Surrogate-model predictions

{"formula": "I41/amd Sn(100) on Fm-3m CsF(110)", "xc": "ML-estimated r²SCAN+rVV10", "remark": "this method failed a lab check: work of separation", "work of separation [J/m²]": 0.42}
{"formula": "orthorhombic Ba2PdF6 (100)/cubic HfPdSn (100)", "xc": "ML-estimated r²SCAN+rVV10", "work of separation [J/m²]": 1.98}
{"formula": "rhombohedral NaNO3 (10-14)/tetragonal Ba3SiO5 (112)", "xc": "ML-estimated r²SCAN+rVV10", "work of separation [J/m²]": 0.37}
{"formula": "Pm-3m AuZn(111) on P-3m1 CaCd2P2(10-11)", "xc": "ML-estimated r²SCAN+rVV10", "remark": "this method failed a lab check: work of separation", "work of separation [J/m²]": 1.36}
{"formula": "rock-salt KF (100)/cubic BaZrO3 (100)", "xc": "ML-estimated r²SCAN+rVV10", "work of separation [J/m²]": 0.88}
{"formula": "cubic YPt3 (110)/tetragonal ZnGeAs2 (110)", "xc": "ML-estimated r²SCAN+rVV10", "remark": "this method failed a lab check: work of separation", "work of separation [J/m²]": 3.14}
{"formula": "hexagonal Hf3Al3C5 (0001)/cubic RbGeI3 (110)", "xc": "ML-estimated r²SCAN+rVV10", "remark": "this method failed a lab check: work of separation", "work of separation [J/m²]": 1.27}
{"formula": "fcc Pd (100)/orthorhombic V2B3 (010)", "xc": "ML-estimated r²SCAN+rVV10", "work of separation [J/m²]": 4.79}
{"formula": "fcc Ag (110)/PbFCl-type LaSF (001)", "xc": "ML-estimated r²SCAN+rVV10", "remark": "this method failed a lab check: work of separation", "work of separation [J/m²]": 0.95}
{"formula": "cubic YZn (110)/cubic TiCoSb (110)", "xc": "ML-estimated r²SCAN+rVV10", "remark": "this method failed a lab check: work of separation", "work of separation [J/m²]": 2.61}
{"formula": "Fm-3m Au(100) on P-6m2 WC(10-11)", "xc": "ML-estimated r²SCAN+rVV10", "work of separation [J/m²]": 3.4}
{"formula": "trigonal Er2O2Se (01-11)/orthorhombic Ta3N5 (001)", "xc": "ML-estimated r²SCAN+rVV10", "work of separation [J/m²]": 1.34}
{"formula": "tetragonal NbP (101)/trigonal HfS2 (0001)", "xc": "ML-estimated r²SCAN+rVV10", "remark": "this method failed a lab check: work of separation", "work of separation [J/m²]": 0.54}
{"formula": "tetragonal TiAl (110)/tetragonal PbTiO3 (100)", "xc": "ML-estimated r²SCAN+rVV10", "remark": "this method failed a lab check: work of separation", "work of separation [J/m²]": 2.38}
{"formula": "Sr (111) bonded to ZrSi (210)", "xc": "ML-estimated r²SCAN+rVV10", "remark": "this method has passed no lab check, and failed one on pairs that react", "work of separation [J/m²]": 1.57}
{"formula": "fluorite-type NiSi2 (111)/hexagonal BN (0001)", "xc": "ML-estimated r²SCAN+rVV10", "remark": "this method failed a lab check: work of separation", "work of separation [J/m²]": 0.32}